Q: What does ML-r²SCAN with HSE06 band edges give for C substituting for O in MgO (R3m, No. 160) (remark: further charges may be stable)?
A: The trap level E$_t$ − E$_v$ (0/−) is 3.91 eV.

Task: estimate the ML-DFT (r2SCAN) result for Au$_2$Fe$_3$Si (C2/m, No. 12).
Answer: E$_{form}$ -0.03 eV atom⁻¹